{"compound": "La (111) deposited on ZrN (110)", "method": "ML-r²SCAN+rVV10", "remark": "this method failed a lab check", "ideal work of separation [J m-2]": 3.11}
{"compound": "NiAl (110) deposited on N-ended Ti₃AlN (111)", "method": "ML-r²SCAN+rVV10", "remark": "this method failed a lab check", "ideal work of separation [J m-2]": 3.14}
{"compound": "Zn(0001) on Al-ended LiAlO2(101) (γ-LiAlO2 structure)", "method": "ML-r²SCAN+rVV10", "remark": "this method failed a lab check", "ideal work of separation [J m-2]": 0.85}
{"compound": "Al₃Sc (111) deposited on NiSi (011)", "method": "ML-r²SCAN+rVV10", "remark": "this method failed a lab check", "ideal work of separation [J m-2]": 2.56}
{"compound": "Ca (111) deposited on BaO-ended BaZrO₃ (001)", "method": "ML-r²SCAN+rVV10", "remark": "this method failed a lab check", "ideal work of separation [J m-2]": 0.79}
{"compound": "CuAu (101) deposited on Al-ended LiAlO₂ (101)", "method": "ML-r²SCAN+rVV10", "remark": "this method failed a lab check", "ideal work of separation [J m-2]": 1.16}
{"compound": "Pb(111) on C-ended MoC(0001) (tungsten carbide structure)", "method": "ML-r²SCAN+rVV10", "remark": "this method failed a lab check", "ideal work of separation [J m-2]": 2.30}
{"compound": "Ga (010) deposited on YF₃ (001)", "method": "ML-r²SCAN+rVV10", "remark": "this method failed a lab check", "ideal work of separation [J m-2]": 0.48}
{"compound": "Ag(001) on Nb2O5(100) (B-type pentoxide structure)", "method": "ML-r²SCAN+rVV10", "remark": "this method failed a lab check", "ideal work of separation [J m-2]": 0.73}
{"compound": "V (110) deposited on SnO₂ (100)", "method": "ML-r²SCAN+rVV10", "remark": "this method failed a lab check", "ideal work of separation [J m-2]": 4.67}
{"compound": "W (110) deposited on Pb-ended PbTiO₃ (100)", "method": "ML-r²SCAN+rVV10", "remark": "this method failed a lab check", "ideal work of separation [J m-2]": 1.28}
{"compound": "Fe (110) deposited on Ta-ended Ta₂N (0001)", "method": "ML-r²SCAN+rVV10", "remark": "this method failed a lab check", "ideal work of separation [J m-2]": 5.54}
{"compound": "V (110) deposited on LaPO₄ (010)", "method": "ML-r²SCAN+rVV10", "remark": "this method failed a lab check", "ideal work of separation [J m-2]": 1.13}
{"compound": "Na (110) deposited on OsO₂ (101)", "method": "ML-r²SCAN+rVV10", "remark": "this method failed a lab check", "ideal work of separation [J m-2]": 1.89}
{"compound": "Pd(001) on ZrSi2(001) (C49 structure)", "method": "ML-r²SCAN+rVV10", "remark": "this method failed a lab check", "ideal work of separation [J m-2]": 4.67}
{"compound": "Na (110) deposited on CaTiO₃ (100)", "method": "ML-r²SCAN+rVV10", "remark": "this method failed a lab check", "ideal work of separation [J m-2]": 0.86}